# Machine-learning estimates for materials that may not exist (not simulated directly)

crystalline W3Nb gate electrode on a-ZrO2, with 7 interfacial O atoms per nm²
functional: ML-r2SCAN meta-GGA
remark: a learned potential made the glass
unrelaxed W_ad: 3.13 J/m2

Nb3Sb on Si(111)
functional: ML-r²SCAN with HSE06 band edges
remark: this method failed a lab check
barrier height Φ_Bn: 0.34 eV

Al0.75Ga0.25As0.5625Sb0.4375/In0.1875Ga0.8125As heterostructure on GaAs(001)
functional: ML-HSE06 + spin-orbit coupling
remark: this method failed a lab check
ΔE_v (Al0.75Ga0.25As0.5625Sb0.4375 relative to In0.1875Ga0.8125As): 0.19 eV

Sr2Ti3GaN2 (space group Cmcm)
functional: ML-r2SCAN meta-GGA
bulk resistivity at room temperature: 47 micro-ohm cm

Cd0.0625Mg0.9375Se/In0.5Al0.1875Ga0.3125As heterostructure on GaSb(001)
functional: ML-HSE06 + spin-orbit coupling
remark: this method failed a lab check
ΔE_v (Cd0.0625Mg0.9375Se relative to In0.5Al0.1875Ga0.3125As): -1.63 eV

SrLa5F17 (space group Cm), (010) surface, from the bulk band edges
functional: ML-r2SCAN meta-GGA
ionization potential (IP): 8.43 eV

SnAl6Sb2S11 (space group Fm-3m, no. 225)
functional: ML-HSE06+D3
estimated energy band gap: 1.57 eV

SmBSe3 (space group Pna21), (210) surface, from the bulk band edges
functional: ML-HSE06 hybrid DFT
remark: 4f levels left out
ionization potential (IP): 6.23 eV

SrCu9Ge2 (space group I4/mmm), (103) surface
functional: ML-r2SCAN meta-GGA
surface energy γ: 1.22 J/m2

Nb3O6P (space group Cm)
functional: ML-HSE06 hybrid DFT
optical dielectric constant: 6.56

ScIr on BeTe(110)
functional: ML-r2SCAN meta-GGA
interface energy E_int: 0.46 J/m2

GaAs0.125P0.875/In0.5625Al0.4375P heterostructure on GaAs(110)
functional: ML-HSE06 + spin-orbit coupling
remark: this method failed a lab check
ΔE_v (GaAs0.125P0.875 relative to In0.5625Al0.4375P): 0.37 eV

Ta4W3Pd intermetallic (space group Pmmm, no. 47)
functional: ML-r2SCAN meta-GGA
unscreened plasma frequency: 4.67 eV

silver gallium hafnium telluride Ag3GaHfTe4 (space group P-43m, no. 215)
functional: ML-r²SCAN+rVV10
average electron effective mass: 0.72 m0

Sr3SiSnGeO9 (space group P-3m1), at 300 K
functional: ML-r2SCAN meta-GGA
isotope-pure lattice thermal conductivity (LTC): 4.0 W m-1 K-1

cesium sodium lithium arsenide CsNaLiAs (space group P6_3mc, no. 186)
functional: ML-r2SCAN meta-GGA
incompressibility: 17.3 GPa